Machine-learning estimates, not calculations

We ran ML-predicted r2SCAN+rVV10 on ScNi2(111) on top of Hf3Al3C5(0001) and found that its work of interfacial separation is 3.72 J/m^2.